Machine-learning estimates, not calculations

Compound	Space group	Case	Theory	Remark	Result
corundum (Al2O3)	-	Si_Al substitutional defect next to the Li-on-Al substitution	surrogate HSE06	shallow levels aren't counted	transition level above valence band (+2/+1) 0.41 eV
germanium	-	Cu interstitial as a nearest neighbour of the Mn interstitial	surrogate HSE06	shallow levels aren't counted	CBM-referenced depth of ε(+2/+1) 0.4 eV
silicon	-	Ga on Si's site next to interstitial Be	ML-estimated HSE06	-	energy lowering upon pairing, Ga_Si(-1) + Be_i(0) → Ga_Si–Be_i(-1) 0.15 eV
cubic In2O3	-	Sc on In's site next to Sc on In's site	ML-estimated HSE06	shallow levels aren't counted	transition level below conduction band (+1/0) 2.09 eV
baddeleyite (ZrO2)	-	first-neighbour pair formed by substitutional Hf on the Zr site and the N interstitial	ML-predicted HSE06	-	fixed-charge binding energy for Hf_Zr(0) + N_i(+1) → Hf_Zr–N_i(+1) 0.01 eV
SiC	F-43m	diffusing Zr interstitials, q = 0, 3C	ML-predicted r2SCAN	-	activation energy for migration 1.74 eV
baddeleyite-type HfO2	-	Na on Hf's site next to Zr on Hf's site	ML-HSE06	-	fixed-charge binding energy (q = 0) 0 eV
AlN	P63mc	substitutional Mo on the Al sublattice diffusing with a Al vacancy [-3], wurtzite	ML-HSE06	-	diffusion barrier 2.92 eV
wurtzite GaN	-	Nb_Ga-Re_Ga pair	ML-estimated HSE06	-	pair binding energy for a Fermi level at the valence band's top -2.38 eV
β-Si3N4	-	Zr_int^+4	ML-r2SCAN	-	kinetic barrier to long-range diffusion 0.74 eV
beta-Ga2O3	C2/m	Li-on-Ga substitution paired with substitutional La on the Ga site at nearest-neighbour distance	ML-predicted HSE06	shallow levels aren't counted	ε(0/-1) referenced to the valence band edge 1.81 eV
wurtzite ZnO	P63mc	Na_Zn substitution paired with yttrium replacing a zinc atom	ML-predicted HSE06	-	binding energy (Fermi level at the conduction band's bottom) 0.5 eV